Estimated by a model fitted to DFT

[estimated r²SCAN+rVV10] Ga (010) coating on anti-CdI2-type Nb2C (01−12) (remark: this method has passed no lab check, and failed one on pairs that react): work of separation = 3.3 J/m²
[estimated r²SCAN+rVV10] LiPd (10-10) on Zr3Te (101): work of separation = 3.07 J/m²
[estimated r²SCAN+rVV10] bcc W (100) on ZnTe (110) (remark: this method failed a lab check: work of separation): work of separation = 2.3 J/m²
[estimated r²SCAN+rVV10] Mo (110) coating on FeB-type TiB (101) (remark: this method has passed no lab check, and failed one on pairs that react): work of separation = 4.3 J/m²